{"compound": "Ag2ZnIn2", "space_group": "No. 15", "method": "ML-r2SCAN, from the Fermi surface", "mean plasma frequency [eV]": 6.7}
{"compound": "CoNiIr2", "space_group": "No. 155", "method": "ML-DFT-r2SCAN", "plasma frequency [eV]": 4.5}
{"compound": "Hf10Ta5Co6Os4", "space_group": "F-43m", "method": "ML-DFT-r2SCAN", "plasma frequency [eV]": 1.8}
{"compound": "La2CoRh4Ge3", "space_group": "No. 58", "method": "ML-DFT-r2SCAN", "plasma frequency [eV]": 2.1}
{"compound": "Eu2ZnIn3", "space_group": "Fmmm", "method": "ML-DFT-r2SCAN", "plasma frequency [eV]": 3.0}
{"compound": "SrIr3Si2", "space_group": "No. 191", "method": "ML-DFT-r2SCAN", "plasma frequency [eV]": 5.6}
{"compound": "Sr2Pd12Si7", "space_group": "No. 174", "method": "ML-DFT-r2SCAN", "plasma frequency [eV]": 2.8}
{"compound": "CuGa", "space_group": "No. 166", "method": "ML-DFT-r2SCAN", "plasma frequency [eV]": 8.1}
{"compound": "WCoNi2", "space_group": "No. 119", "method": "ML-DFT-r2SCAN", "plasma frequency [eV]": 4.1}
{"compound": "YPd2In9", "space_group": "No. 141", "method": "ML-DFT-r2SCAN", "plasma frequency [eV]": 3.9}
{"compound": "MgGe4Sn6", "space_group": "No. 121", "method": "ML-DFT-r2SCAN", "plasma frequency [eV]": 1.8}
{"compound": "Ba2Pd6SiP", "space_group": "No. 166", "method": "ML-DFT-r2SCAN", "plasma frequency [eV]": 2.9}
{"compound": "Ca2HfPd3Ge4", "space_group": "P-4m2", "method": "ML-DFT-r2SCAN", "plasma frequency [eV]": 3.9}
{"compound": "CaPt2Ga", "space_group": "No. 166", "method": "ML-DFT-r2SCAN", "plasma frequency [eV]": 5.0}
{"compound": "Ca2RhPt4Ge3", "space_group": "P-4m2", "method": "ML-DFT-r2SCAN", "plasma frequency [eV]": 3.5}
{"compound": "La2Pd2Cu", "space_group": "No. 12", "method": "ML-DFT-r2SCAN", "plasma frequency [eV]": 2.9}
{"compound": "Mn6ZnGa2Fe6Ni3", "space_group": "No. 160", "method": "ML-DFT-r2SCAN", "plasma frequency [eV]": 3.6}
{"compound": "La6ZnSi2", "space_group": "Immm", "method": "ML-DFT-r2SCAN", "plasma frequency [eV]": 1.5}
{"compound": "Ti3Ni4", "space_group": "No. 148", "method": "ML-DFT-r2SCAN", "plasma frequency [eV]": 2.3}
{"compound": "Sr2AgIn8", "space_group": "No. 123", "method": "ML-DFT-r2SCAN", "plasma frequency [eV]": 5.4}
{"compound": "Y3NiAu", "space_group": "No. 69", "method": "ML-DFT-r2SCAN", "plasma frequency [eV]": 2.4}
{"compound": "Mg2YPd3", "space_group": "No. 123", "method": "ML-DFT-r2SCAN", "plasma frequency [eV]": 5.9}
{"compound": "Ti5CrIn2", "space_group": "No. 140", "method": "ML-DFT-r2SCAN", "plasma frequency [eV]": 1.9}
{"compound": "Nd6P4Te", "space_group": "No. 143", "method": "ML-DFT-r2SCAN", "plasma frequency [eV]": 2.2}